Machine-learning estimates, not calculations

{"formula": "TbMg(100) (Pm-3m) covered by NbIr3(110) (Pm-3m)", "xc": "ML-r2SCAN+rVV10", "separation work [J/m^2]": 4.59}
{"formula": "Fm-3m Yb(111) on I4/mmm WSi2(001)", "xc": "ML-r2SCAN+rVV10", "separation work [J/m^2]": 2.98}
{"formula": "HfIr3(110) (Pm-3m) covered by Mg(0001) (P63/mmc)", "xc": "ML-r2SCAN+rVV10", "separation work [J/m^2]": 3.82}
{"formula": "CuAlS2(101) (I-42d) covered by SiTe2(0001) (P-3m1)", "xc": "ML-r2SCAN+rVV10", "remark": "this method failed a lab check: work of separation", "separation work [J/m^2]": 0.21}